compound; method; remark; effective gate work function φ_m,eff [eV]
Pd3Ti on amorphous HfSiO4; ML-r²SCAN; "a learned potential made the glass; this method failed a lab check"; 4.5
crystalline Hf3ZrN4 gate on a-HfSiO4, with 2 interfacial O atoms per nm²; ML-r²SCAN; "a learned potential made the glass; this method failed a lab check"; 4.0
crystalline Hf3Al gate on a-HfO2; ML-r²SCAN; "a learned potential made the glass; this method failed a lab check"; 3.6
crystalline Ta3TiN4 gate on a-Al2O3; ML-r²SCAN; "a learned potential made the glass; this method failed a lab check"; 5.1
NiPd on amorphous Al2O3 with 7 O/nm² between them; ML-r²SCAN; "a learned potential made the glass; this method failed a lab check"; 6.2
BiMg gate on a-SiO2; ML-r²SCAN; "a learned potential made the glass; this method failed a lab check"; 3.6
TcZr on amorphous HfO2 with 7 O/nm² between them; ML-r²SCAN; "a learned potential made the glass; this method failed a lab check"; 3.8
largely disordered Tc3Sr gate on a-HfO2, with 4.5 interfacial O atoms per nm²; ML-r²SCAN; "a learned potential made the glass; this method failed a lab check"; 3.6
crystalline Np3Mg gate on a-ZrO2; ML-r²SCAN; "a learned potential made the glass; this method failed a lab check"; 3.7
Nb3Sn gate on a-ZrO2; ML-r²SCAN; "a learned potential made the glass; this method failed a lab check"; 4.1
crystalline MoTi gate on a-HfSiO4, with 7 interfacial O atoms per nm²; ML-r²SCAN; "a learned potential made the glass; this method failed a lab check"; 4.3
crystalline Ca3Al on amorphous Al2O3 with 4.5 O/nm² between them; ML-r²SCAN; "a learned potential made the glass; this method failed a lab check"; 3.1